Machine-learning estimates, not calculations

- Cr₂AlC(0001) deposited on Rb₂Se₃(110): ML-predicted r2SCAN+rVV10 (remark: this method failed a lab check: work of separation) work per unit area to separate the interface into two free surfaces 1.3 J/m2
- NbSb₂(101̄) deposited on Pd₂Si(112̄1): ML-predicted r2SCAN+rVV10 work per unit area to separate the interface into two free surfaces 1.69 J/m2
- CaAg(001) deposited on Ca₂AsI(0001): ML-predicted r2SCAN+rVV10 (remark: this method failed a lab check: work of separation) work per unit area to separate the interface into two free surfaces 0.36 J/m2
- tetragonal HfO₂(100) deposited on Ba₃MgNb₂O₉(112̄0): ML-predicted r2SCAN+rVV10 work per unit area to separate the interface into two free surfaces 1.78 J/m2